amorphous Sn0.31In0.28W0.21Ga0.2Ox | ML-r2SCAN+rVV10 (remark: a learned potential made the glass) | density 6.48 g/cm³
Ru5Al [No. 10] | ML-r²SCAN | estimated band gap 0.00 eV